ML-DFT-HSE06 predicts that a N_{O} center in triclinic Au3ScO6 in No. 2 (remark: further charges may be stable) has a charge-state transition level (0/-1) referenced to the VBM of 2.10 eV.
ML-r²SCAN with HSE06 band edges gives a Fe_{Sr} center in triclinic SrSi7P10 in No. 1 (remark: further charges may be stable) a charge-state transition level (0/-1) referenced to the VBM of 1.00 eV.